Estimates, from a fitted model

For each compound: ML-estimated enthalpy of formation from the elements [eV per atom]; ML-estimated volume per atom [Å³]
OsTh: -0.42, 22.7
UHf3N3: -1.59, 14.01
Ti11U4Se22: -1.40, 21.1
Pa2Eu3Br19: -1.77, 34.0
U1.9Zr1.1O6: -3.72, 13.13
UNiO4: -2.61, 12.05
PuS2: -1.86, 20.7
UZr2 (P63/mmc, No. 194): -0.02, 23.3
ErPo: -1.29, 30.0
FrBr: -1.95, 43.0
ThEu2O6: -3.55, 13.75
ThGeSe4: -1.15, 27.4
Pa2InCl9: -1.99, 29.3
ThGa3 (P42/mnm): -0.54, 20.9
Th0.92Nd0.08Mn12: -0.04, 14.16
CuInUSm3S10: -1.69, 22.1
FeNp3S6: -1.68, 20.8
ThGa4: -0.45, 20.1
HgUO4: -2.34, 15.09
Mn2Po7Sb2: -0.14, 32.0
Ac2Cl: -1.42, 34.0
PuS3Sr: -2.11, 24.6
PaZn2HO5 (Pnnm, No. 58): -2.42, 11.89